compound; symmetry; system; method; energy of formation [eV]
Co2MnN3; Cc, No. 9; neutral Va_Mn, Mn-rich; ML-r2SCAN; 3.54
Ca4Pd3O10; Cmce, No. 64; neutral Va_O, O-rich; ML-r2SCAN; 1.79
Ba2RhAuAs2; P-6m2, No. 187; neutral Va_Ba, Ba-rich; ML-r2SCAN+rVV10; 4.24
Hf3P2; R-3m, No. 166; neutral Va_P, P-rich; ML-r2SCAN; 4.23
Gd2C2O7; P1, No. 1; neutral Va_O, O-rich; ML-r2SCAN; 4.35
LaNdGe2O7; Fd-3m, No. 227; neutral Va_O, O-rich; ML-r2SCAN; 5.11
CoAs; Pnma; neutral As vacancy, As-rich; ML-r2SCAN; 1.65
YMn4C3; Pm; neutral C vacancy, C-rich; ML-r2SCAN; 0.90